Machine-learning estimates for possibly hypothetical materials:

ML-DFT (r2SCAN) predicts that the (101) surface of Cs₂SrMgBi₂ (P2₁) has an ionization potential of 2.44 eV. ML-DFT (r2SCAN) gives NbSnGe (Cmcm) a modulus of rigidity of 75 GPa.